Estimated by a model fitted to DFT

Q: What does ML-HSE06 give for N on the O sublattice directly beside the O monovacancy in monoclinic HfO2 (remark: shallow levels aren't counted)?
A: The +6/+4 thermodynamic level (from VBM) is 0.9 eV.

Task: estimate the estimated HSE06 result for a complex of the Zn-on-In substitution and Mn occupying one In site at nearest-neighbour separation in cubic In2O3 (remark: shallow levels aren't counted).
Answer: position of the 0/-1 level above the VBM 1.94 eV

Task: estimate the ML-estimated HSE06 result for Ga on Zr's site next to Ni on Zr's site in monoclinic ZrO2 in P21/c (remark: shallow levels aren't counted).
Answer: ε(-2/-3) referenced to the valence band edge 1.89 eV

Task: estimate the ML-HSE06 result for B on Al's site next to interstitial Na in wurtzite AlN in P63mc (remark: shallow levels aren't counted).
Answer: transition level above valence band (+1/-1) 5.2 eV

Task: estimate the estimated r2SCAN result for interstitial Re diffusion in Al2O3 in R-3c (corundum, charge +2).
Answer: hopping barrier for long-range diffusion 3.47 eV

Q: What does ML-estimated r2SCAN give for Si in interstitial configuration carrying total charge +1 in GaAs in F-43m (zinc-blende)?
A: The long-range migration barrier is 0.87 eV.

Q: What does surrogate HSE06 give for Si on the Ge sublattice in the first coordination shell of K at a site normally held by Ge in germanium (remark: shallow levels aren't counted)?
A: The ε(+1/0) − E_V is 0.21 eV.

Q: What does ML-HSE06 give for a single B atom replacing In as a nearest neighbour of S at a site normally held by P in zinc-blende InP?
A: The fixed-charge binding energy for B_In(0) + S_P(+1) → B_In–S_P(+1) is -0.06 eV.

Q: What does ML-predicted HSE06 give for interstitial Cu beside substitutional Au on the Si sublattice in c-Si?
A: The defect-pair binding energy for Au_Si(0) + Cu_i(+1) → Au_Si–Cu_i(+1) is 0.5 eV.

Task: estimate the ML-estimated HSE06 result for a single Sb atom replacing Zn immediately neighbouring the Na_i defect in wurtzite ZnO.
Answer: binding energy (positive if they attract) (Sb_Zn(+3) + Na_i(+1) → Sb_Zn–Na_i(+4)) -1.45 eV

Task: estimate the ML-estimated HSE06 result for the first-neighbour pair formed by Te occupying one O site and the Mn-on-Ti substitution in rutile (TiO2).
Answer: fixed-charge binding energy (q = 0) 0.29 eV

Q: What does ML-estimated HSE06 give for the C_S-V_S pair in zinc-blende ZnS?
A: The binding energy (positive if they attract) (C_S(0) + v_S(+2) → C_S–v_S(+2)) is 0.49 eV.

Q: What does estimated HSE06 give for P on C's site next to interstitial N in diamond (C)?
A: The defect-pair binding energy for P_C(0) + N_i(-1) → P_C–N_i(-1) is 1.56 eV.

Q: What does ML-predicted HSE06 give for a C atom at an interstitial site next to a Cl_i interstitial in α-quartz GeO2 in P3121 (remark: shallow levels aren't counted)?
A: The transition level above valence band (+1/0) is 4.07 eV.

Q: What does ML-HSE06 give for the V_Si-Fe_i complex in 3C-SiC?
A: The binding energy with pair and constituents neutral is 3.99 eV.

Q: What does surrogate r2SCAN give for gold migration by the interstitial mechanism in BeO in P63mc (wurtzite, charge -1)?
A: The kinetic barrier to long-range diffusion is 0.96 eV.

Task: estimate the ML-HSE06 result for a single Li interstitial next to an empty Hf lattice site in HfZrO4 in Pc (an ordered alloy) (remark: shallow levels aren't counted).
Answer: 0/-1 charge-state transition energy above the VBM 1.5 eV

Q: What does ML-estimated HSE06 give for the nearest-neighbour pair of Mn substituting for Si and the Ti_Si substitutional defect in hafnon, HfSiO4?
A: The fixed-charge binding energy for Mn_Si(-1) + Ti_Si(0) → Mn_Si–Ti_Si(-1) is 0.28 eV.

Task: estimate the ML-HSE06 result for Sc replacing a Si atom next to substitutional Zn on the Si sublattice in β-Si3N4.
Answer: binding energy (positive if they attract) (between neutral defects) 0.69 eV

Task: estimate the ML-predicted HSE06 result for Hf in interstitial configuration with charge +4 in LaAlO3 (rhombohedral).
Answer: migration barrier 2.71 eV

Q: What does ML-predicted r2SCAN give for Pd_N with a neighbouring V_N in TiN in Fm-3m (rock-salt)?
A: The rate-limiting migration barrier is 3.29 eV.

Q: What does ML-r2SCAN give for the Fe interstitial, q = 0 in InGaAs2 in P-4m2 (ordered zinc-blende)?
A: The migration barrier is 0.41 eV.

Task: estimate the ML-estimated HSE06 result for the Cl_i-Fe_i complex in bulk hexagonal BN.
Answer: reaction energy gain for Cl_i(0) + Fe_i(+1) → Cl_i–Fe_i(+1) 1.43 eV

Task: estimate the ML-HSE06 result for C on N's site next to Sb on Si's site in sinoite (Si2N2O) (remark: shallow levels aren't counted).
Answer: position of the +1/0 level above the VBM 1.25 eV

Task: estimate the surrogate r2SCAN result for vacancy-mediated O_Si (V_Si partner) in fluorite-type NiSi2.
Answer: long-range migration barrier 1.79 eV

Q: What does estimated HSE06 give for the Ca_Sn substitutional defect and Ta at a site normally held by Sn on neighbouring sites in rutile SnO2 (remark: shallow levels aren't counted)?
A: The position of the 0/-1 level above the VBM is 0.85 eV.

Task: estimate the estimated HSE06 result for one C atom in place of a host Ga atom paired with Nb occupying one Ga site at nearest-neighbour distance in wurtzite GaN.
Answer: neutral-state association energy 1.01 eV

Task: estimate the ML-predicted HSE06 result for substitutional Fe on the W sublattice beside C substituting for W in 2H-WSe2 in P63/mmc.
Answer: binding energy at E_F = the valence band's top 0.2 eV

Q: What does ML-predicted HSE06 give for Hf at a Mg site paired with an extra, interstitial Be atom in rock-salt MgO?
A: The fixed-charge binding energy (q = +1) is 0.92 eV.

Q: What does ML-predicted DFT-r2SCAN give for vanadium migration by the interstitial mechanism in YOF in R-3m (rhombohedral, charge 0)?
A: The migration barrier is 1.78 eV.

Q: What does ML-HSE06 give for substitutional lanthanum on the yttrium site neighboring vanadium in an interstitial position in cubic yttrium(III) oxide in No. 206?
A: The Eb (neutral defects, energy released on pairing) is 0.2 eV.